Within ML-r2SCAN, Ba2NCl(10-14) (R-3m, rhombohedral) (from the bulk band edges) is found to have an ionization potential (IP) of 2.55 eV.
Cs2Te2(10-12) (P63/mmc, hexagonal) (from the bulk band edges) was studied in ML-HSE06, where its ionization potential (IP) equals 3.70 eV.
Rb2CeYS4(001) (P2/m, monoclinic) (from the bulk band edges) was studied in ML-HSE06, where its ionization potential (IP) equals 2.19 eV.
The (110) surface of Ni3Mo2O8(SO3) (C2/m) (from the bulk band edges) was studied in ML-r2SCAN+U, where its ionization potential (IP) equals 7.50 eV.
Within ML-HSE06, the (100) surface of HfGeO4 (I-4m2) (from the bulk band edges) is found to have an ionization potential (IP) of 8.79 eV.
Within ML-r2SCAN+rVV10, Tl2(OH)Cl(011) (P21/m, monoclinic) (from the bulk band edges) is found to have an ionization potential (IP) of 5.41 eV.
SnHgZn2Se4(001) (I-42m, tetragonal) (from the bulk band edges) was studied in ML-r2SCAN+rVV10, where its ionization potential (IP) equals 5.01 eV.
Within ML-HSE06, the (100) surface of Y3Sb5O12 (I213) (from the bulk band edges) is found to have an ionization potential (IP) of 5.79 eV.
Within ML-HSE06, RbAlV2O7(001) (P2/c, monoclinic) (from the bulk band edges) is found to have an ionization potential (IP) of 7.59 eV.
Within ML-r2SCAN+rVV10, the (010) surface of C5HF4N (Cm) (from the bulk band edges) is found to have an ionization potential (IP) of 6.65 eV.
The (111) surface of Na2ZnF4 (Fd-3m) (from the bulk band edges) was studied in ML-HSE06, where its ionization potential (IP) equals 8.04 eV.
Er(SO3)Cl(101) (Pnma, orthorhombic) (from the bulk band edges) was studied in ML-HSE06 (remark: 4f levels left out), where its ionization potential (IP) equals 8.96 eV.
Zn3Al2Se6(10-11) (R3, rhombohedral) (from the bulk band edges) was studied in ML-HSE06, where its ionization potential (IP) equals 6.63 eV.
BaGa2Sb2O7(100) (C2, monoclinic) (from the bulk band edges) was studied in ML-HSE06, where its ionization potential (IP) equals 6.51 eV.
Within ML-r2SCAN+rVV10, (NH4)2TaF7(11-20) (P3m1, trigonal) (from the bulk band edges) is found to have an ionization potential (IP) of 9.17 eV.
Within ML-r2SCAN+U, Mg2In3O8(001) (P-1, triclinic) (from the bulk band edges) is found to have an ionization potential (IP) of 6.53 eV.
InFe2AlO6(100) (C2/c, monoclinic) (from the bulk band edges) was studied in ML-HSE06, where its ionization potential (IP) equals 8.08 eV.
Within ML-r2SCAN+U, Mg2ZrO4(001) (I41/amd, tetragonal) (from the bulk band edges) is found to have an ionization potential (IP) of 6.55 eV.
The (201) surface of Zn2P2O7 (C2) (from the bulk band edges) was studied in ML-HSE06, where its ionization potential (IP) equals 9.57 eV.
Within ML-r2SCAN+rVV10, C6H10S2(111) (P21/c, monoclinic) (from the bulk band edges) is found to have an ionization potential (IP) of 5.40 eV.
The (111) surface of RbErHgTe3 (Cmcm) (from the bulk band edges) was studied in ML-HSE06 (remark: 4f levels left out), where its ionization potential (IP) equals 4.74 eV.
Within ML-r2SCAN+rVV10, Tl4La3YS8(10-17) (R-3m, rhombohedral) (from the bulk band edges) is found to have an ionization potential (IP) of 4.64 eV.
Within ML-HSE06, AlP(11-20) (P63mc, hexagonal) (from the bulk band edges) is found to have an ionization potential (IP) of 6.12 eV.
The (010) surface of SrF3 (Cmcm) (from the bulk band edges) was studied in ML-r2SCAN, where its ionization potential (IP) equals 8.73 eV.